Estimates, from a fitted model

Answer: the room-temperature ML-estimated elastic constant c12 of Fe0.28Ni0.72 is 151 GPa.
RT ML-estimated elastic constant C12 of MnH4: 21.4 GPa
At ambient conditions the ML-estimated elastic constant C12 of HfPd7 is 150 GPa.